These calculated values have been blurred a little, so none is exact

Task: estimate the approximate HSE06 result for In on Hf's site next to Si on Hf's site in monoclinic HfO2.
Answer: binding energy associated with In_Hf(-1) + Si_Hf(0) → In_Hf–Si_Hf(-1) 0.42 eV